Rough figures, taken from calculations and perturbed at random.

We report the approximate HSE06 + SOC electron barrier from the first layer into the second for GaAs0.5P0.375Sb0.125/Al0.75Ga0.25As on GaAs(001) as about 0.0 eV.
Our approximate HSE06 + SOC estimate of the electron barrier from the first layer into the second for the In0.75Ga0.25As/In0.5Al0.5As heterojunction (substrate: InP(001)) is 0.72 eV.
With exchange and correlation described by approximate HSE06 + SOC, the electron barrier from the first layer into the second for the AlAs0.3125Sb0.6875/In0.125Ga0.875As0.625Sb0.375 heterojunction (substrate: InP(001)) is -0.73 eV.
For the electron barrier from the first layer into the second for Cd0.625Mg0.375Te/CdTe on CdTe(001), the approximate HSE06 + SOC value is about -0.44 eV.
The electron barrier from the first layer into the second obtained with approximate dielectric-dependent hybrid + SOC for the β-AlIn0.25Ga0.75O3/β-Al0.5In0.25Ga1.25O3 heterojunction (substrate: β-Al0.5In0.25Ga1.25O3(−201)) is -0.28 eV.
For reference, the approximate HSE06 + SOC electron barrier from the first layer into the second for Ge/Hg0.25Zn0.375Mg0.375S on Ge(110) (remark: this method failed a lab check: barrier for electrons) is about -0.41 eV.
For the Al0.375Ga0.625As/In0.1875Al0.8125As heterojunction (substrate: AlAs0.4375P0.5625(110)), the approximate HSE06 + SOC electron barrier from the first layer into the second is -0.6 eV.
Q: What is the approximate HSE06 + SOC electron barrier from the first layer into the second for the Zn0.125Mg0.875Se0.5Te0.5/Zn0.6875Mg0.3125Te heterojunction (substrate: GaSb(001))? A: 0.15 eV.
Our approximate HSE06 + SOC estimate of the electron barrier from the first layer into the second for the In0.3125Al0.3125Ga0.375As/InP heterojunction (substrate: InP(110)) is -0.36 eV.
System: the In0.625Al0.3125Ga0.0625P/GaAs heterojunction (substrate: GaAs(110)); functional: approximate HSE06 + SOC; electron barrier from the first layer into the second: -0.17 eV.
